Estimates from a network trained on simulations for possibly hypothetical materials (not simulated directly):

Q: What does ML-r²SCAN+rVV10 give for Pd$_2$AlO$_6$ in #2 (at 300 kelvin)?
A: The lattice thermal conductivity (k$_L$) is 37 W/(m·K).

Q: What does ML-r²SCAN give for Sr$_2$SnF$_8$ in #164 (at 300 kelvin)?
A: The lattice thermal conductivity (k$_L$) is 1.62 W/(m·K).

Task: estimate the ML-r²SCAN result for KLi$_2$BN$_2$ in #139 (at 300 kelvin).
Answer: lattice thermal conductivity (k$_L$) 3.8 W/(m·K)

Q: What does ML-r²SCAN give for Cu$_2$(NbO$_4$)(OH) in #14 (at 300 kelvin)?
A: The lattice thermal conductivity (k$_L$) is 3.22 W/(m·K).

Task: estimate the ML-r²SCAN result for Ba2In2O5 in Ima2 (at 300 K).
Answer: lattice thermal conductivity (k$_L$) 2.77 W/(m·K)

Task: estimate the ML-r²SCAN+U result for K$_3$CaCr$_2$O$_8$H in #12 (at 300 kelvin).
Answer: lattice thermal conductivity (k$_L$) 1.06 W/(m·K)

Task: estimate the ML-r²SCAN+rVV10 result for Cd$_2$SnSe$_4$ in #121 (at 300 kelvin).
Answer: lattice thermal conductivity (k$_L$) 2.78 W/(m·K)

Q: What does ML-r²SCAN+rVV10 give for RbNaTlSb in #160 (at 300 kelvin)?
A: The lattice thermal conductivity (k$_L$) is 0.80 W/(m·K).

Q: What does ML-r²SCAN give for Si$_2$GeMoW$_2$O$_{12}$ in #15 (at 300 kelvin)?
A: The lattice thermal conductivity (k$_L$) is 11.2 W/(m·K).

Task: estimate the ML-r²SCAN result for SrPr$_2$O$_4$ in #62 (at 300 kelvin).
Answer: lattice thermal conductivity (k$_L$) 2.06 W/(m·K)

Q: What does ML-r²SCAN give for Ba$_2$PtRuO$_6$ in #12 (at 300 kelvin)?
A: The lattice thermal conductivity (k$_L$) is 3.6 W/(m·K).

Q: What does ML-r²SCAN give for SrGd2O4 in Pnma (at 300 K)?
A: The lattice thermal conductivity (k$_L$) is 2.99 W/(m·K).